Estimated by a model fitted to DFT

formula, symmetry, case, method, remark, result
wurtzite GaN, P63mc, Be in place of one Ga atom next to a Co atom at an interstitial site, surrogate HSE06, shallow levels aren't counted, E(+1/0) − E_VBM 2.07 eV
Ge, -, "+1 state of the interstitial Re atom, diamond-cubic", ML-r2SCAN, -, migration enthalpy 1.01 eV
zinc-blende ZnSe, -, P interstitial carrying total charge +3, ML-predicted r2SCAN, -, migration energy 1.18 eV
ZrSiO4, I41/amd, complex of an In_Si substitution and molybdenum in place of one zirconium atom, surrogate HSE06, -, binding energy for In_Si(-1) + Mo_Zr(+2) → In_Si–Mo_Zr(+1) 0.95 eV
wurtzite BeO, P63mc, Si_Be-Co_i complex, surrogate HSE06, -, binding energy (positive if they attract) (Fermi level at mid-gap) -1.58 eV
antiferrodistortive SrTiO3, -, first-neighbour pair formed by a single Mn interstitial and Ga substituting for Sr, surrogate HSE06, -, "energy lowering upon pairing, Ga_Sr(+1) + Mn_i(+3) → Ga_Sr–Mn_i(+4) 0.7 eV"
zinc-blende GaP, -, Si substituting for P beside La replacing a Ga atom, surrogate HSE06, -, fixed-charge binding energy for La_Ga(0) + Si_P(-1) + 2 h⁺ → La_Ga–Si_P(+1) 0.2 eV
alpha-Al2O3, R-3c, 1NN complex of an empty Al lattice site with the Ni_i defect, surrogate HSE06, -, binding energy (positive if they attract) (v_Al(+1) + Ni_i(+2) → v_Al–Ni_i(+3)) 2.54 eV